Estimated by a model fitted to DFT

{"compound": "fcc Pt(110)/fluorite-type NiSi₂(111) junction", "method": "ML-r²SCAN+rVV10", "ideal work of separation (W_sep) [J/m²]": 4.5}
{"compound": "tetragonal Zr₅Te₄(110)/tetragonal CaHCl(001) junction", "method": "ML-r²SCAN+rVV10", "remark": "this method failed a lab check: work of separation", "ideal work of separation (W_sep) [J/m²]": 0.4}
{"compound": "fcc Rh(111)/tetragonal TiAl₃(101) junction", "method": "ML-r²SCAN+rVV10", "ideal work of separation (W_sep) [J/m²]": 4.9}
{"compound": "orthorhombic YAlO₃(100)/monoclinic ZrS₃(001) junction", "method": "ML-r²SCAN+rVV10", "ideal work of separation (W_sep) [J/m²]": 0.5}
{"compound": "R-3m Ti8C5(01-12) on I4/mmm TiH2(112)", "method": "ML-r²SCAN+rVV10", "ideal work of separation (W_sep) [J/m²]": 3.1}
{"compound": "I4/mcm Mo2B(101) on P4/mmm PdHg(110)", "method": "ML-r²SCAN+rVV10", "ideal work of separation (W_sep) [J/m²]": 2.9}
{"compound": "Pm-3m Ti3InN(100) on P63/mmc MoSe2(0001)", "method": "ML-r²SCAN+rVV10", "remark": "this method failed a lab check: work of separation", "ideal work of separation (W_sep) [J/m²]": 1.2}
{"compound": "trigonal ZrSe₂(0001)/tetragonal ScPO₄(100) junction", "method": "ML-r²SCAN+rVV10", "ideal work of separation (W_sep) [J/m²]": 0.2}
{"compound": "cubic RuAl(100)/trigonal La₂O₂Se(0001) junction", "method": "ML-r²SCAN+rVV10", "remark": "this method failed a lab check: work of separation", "ideal work of separation (W_sep) [J/m²]": 1.9}
{"compound": "tetragonal Cr₅B₃(001)/bcc W(110) junction", "method": "ML-r²SCAN+rVV10", "ideal work of separation (W_sep) [J/m²]": 6.6}
{"compound": "Au(001) on Co-ended CoSi(111) (FeSi structure)", "method": "ML-r²SCAN+rVV10", "remark": "this method has passed no lab check, and failed one on pairs that react", "separation work [J/m²]": 2.6}
{"compound": "P6/mmm ScB2(0001) on Pm-3m FeNi3(111)", "method": "ML-r²SCAN+rVV10", "ideal work of separation (W_sep) [J/m²]": 5.3}
{"compound": "P-6m2 MoP(10-11) on P21/m ZrSe3(001)", "method": "ML-r²SCAN+rVV10", "remark": "this method failed a lab check: work of separation", "ideal work of separation (W_sep) [J/m²]": 1.4}
{"compound": "cubic ThN(100)/tetragonal MgH₂(100) junction", "method": "ML-r²SCAN+rVV10", "remark": "this method failed a lab check: work of separation", "ideal work of separation (W_sep) [J/m²]": 1.1}
{"compound": "CsCl-type YbIn(111)/MAX-phase Ti₂AlN(0001) junction", "method": "ML-r²SCAN+rVV10", "ideal work of separation (W_sep) [J/m²]": 3.1}
{"compound": "Mg(0001) on top of PbWO₄(001) (scheelite type)", "method": "ML-r²SCAN+rVV10", "remark": "this method failed a lab check: a work of adhesion's change between two substrates", "separation work [J/m²]": 0.8}
{"compound": "P63/mmc MoTe2(0001) on Fm-3m Rb2PtCl6(111)", "method": "ML-r²SCAN+rVV10", "ideal work of separation (W_sep) [J/m²]": 0.3}
{"compound": "tetragonal Sr₂TiO₄(001)/cubic BaZrO₃(100) junction", "method": "ML-r²SCAN+rVV10", "ideal work of separation (W_sep) [J/m²]": 1.2}
{"compound": "zinc-blende AlSb(110)/SnSe(010) (Cmcm) junction", "method": "ML-r²SCAN+rVV10", "ideal work of separation (W_sep) [J/m²]": 0.4}
{"compound": "TiO₂(100) (P4₂/mnm)/foordite SnNb₂O₆(001) junction", "method": "ML-r²SCAN+rVV10", "ideal work of separation (W_sep) [J/m²]": 0.6}
{"compound": "In(101) on top of Li-ended LiAlO₂(101) (γ-LiAlO2 type)", "method": "ML-r²SCAN+rVV10", "remark": "this method failed a lab check: a work of adhesion's change between two substrates", "separation work [J/m²]": 0.5}
{"compound": "C40 NbGe₂(0001)/bcc V(111) junction", "method": "ML-r²SCAN+rVV10", "ideal work of separation (W_sep) [J/m²]": 4.2}
{"compound": "Pm-3m RuAl(110) on R3m Ga3PO7(11-20)", "method": "ML-r²SCAN+rVV10", "remark": "this method failed a lab check: work of separation", "ideal work of separation (W_sep) [J/m²]": 2.4}
{"compound": "hexagonal NiAs(101̄0)/cubic BaO(100) junction", "method": "ML-r²SCAN+rVV10", "remark": "this method failed a lab check: work of separation", "ideal work of separation (W_sep) [J/m²]": 0.7}
{"compound": "cubic LaTe(100)/tetragonal Pd₄S(001) junction", "method": "ML-r²SCAN+rVV10", "ideal work of separation (W_sep) [J/m²]": 2.7}
{"compound": "CsCl-type PrCd(100)/monoclinic NbTe₂(201̄) junction", "method": "ML-r²SCAN+rVV10", "ideal work of separation (W_sep) [J/m²]": 1.9}
{"compound": "L12 ThRh₃(100)/L21 Co₂FeAl(110) junction", "method": "ML-r²SCAN+rVV10", "ideal work of separation (W_sep) [J/m²]": 4.5}
{"compound": "hexagonal FeSn(101̄0)/tetragonal MgF₂(101) junction", "method": "ML-r²SCAN+rVV10", "remark": "this method failed a lab check: work of separation", "ideal work of separation (W_sep) [J/m²]": 0.4}
{"compound": "C15 LuIr₂(111)/B2 YAg(111) junction", "method": "ML-r²SCAN+rVV10", "ideal work of separation (W_sep) [J/m²]": 4.4}
{"compound": "ε-Cu₁₅Si₄(110)/orthorhombic ZrTe₅(021) junction", "method": "ML-r²SCAN+rVV10", "ideal work of separation (W_sep) [J/m²]": 1.4}
{"compound": "I4/mmm Ba2PbO4(001) on P4/mmm K2PtCl4(001)", "method": "ML-r²SCAN+rVV10", "ideal work of separation (W_sep) [J/m²]": 0.4}
{"compound": "rhombohedral CdCl₂(0001)/cubic CaS(100) junction", "method": "ML-r²SCAN+rVV10", "ideal work of separation (W_sep) [J/m²]": 0.2}